Learned estimates of DFT results for possibly hypothetical materials.

We ran ML-DFT-r2SCAN on a (110)-oriented DySn4Ca surface in F-43m, #216 and found that its workfunction is 3.9 eV.

We ran ML-DFT-r2SCAN on a (107)-oriented TbMo4Ga8 surface in I4/mmm, #139 and found that its workfunction is 4.2 eV.

When a (131)-oriented VCrAs4 surface in Cmmm, #65 is calculated with ML-DFT-r2SCAN, the workfunction is 4.8 eV.

We ran ML-DFT-r2SCAN on a (211)-oriented TaCu63 surface in Fm-3m, #225 and found that its workfunction is 4.6 eV.